Estimated by a model fitted to DFT

According to ML-predicted r2SCAN+rVV10, the half-Heusler LiAlSi(110)/tetragonal CuInSe2(110) interface has a work of separation of 1.57 J/m2.
At the ML-predicted r2SCAN+rVV10 level, the ZrSi2-type HfGe2(021)/trigonal Sb2Te(0001) interface shows a work of separation of 0.68 J/m2.
According to ML-predicted r2SCAN+rVV10, the hexagonal TiSe(10-10)/orthorhombic CaTi2O4(021) interface has a work of separation of 1.68 J/m2.
At the ML-predicted r2SCAN+rVV10 level, the cubic TiN(100)/cubic TaC(100) interface shows a work of separation of 1.3 J/m2.
At the ML-predicted r2SCAN+rVV10 level, the cubic CoSi(110)/orthorhombic Rb2PtS2(011) interface (remark: this method failed a lab check: work of separation) shows a work of separation of 0.77 J/m2.
At the ML-predicted r2SCAN+rVV10 level, an Ag(001)/ZrO2(001) (baddeleyite type) stack (remark: this method failed a lab check: a work of adhesion's change between two substrates) shows a work of separation of 0.8 J/m2.
At the ML-predicted r2SCAN+rVV10 level, Pnnm PtGe2(101) on Pnnm PtO2(110) (remark: this method failed a lab check: work of separation) shows a work of separation of 2.32 J/m2.
According to ML-predicted r2SCAN+rVV10, I41md TaAs(001) on Fd-3m MgIn2S4(100) (remark: this method failed a lab check: work of separation) has a work of separation of 2.45 J/m2.
At the ML-predicted r2SCAN+rVV10 level, the orthorhombic PdSi(011)/tetragonal YB4(100) interface shows a work of separation of 2.56 J/m2.
According to ML-predicted r2SCAN+rVV10, the rhombohedral CaCN2(01-12)/orthorhombic SrCaSn(100) interface has a work of separation of 0.71 J/m2.
At the ML-predicted r2SCAN+rVV10 level, the hexagonal PdTe(10-10)/cubic TiN(100) interface shows a work of separation of 0.9 J/m2.
At the ML-predicted r2SCAN+rVV10 level, the perovskite LaRhO3(110)/tetragonal SnO2(101) interface shows a work of separation of 1.97 J/m2.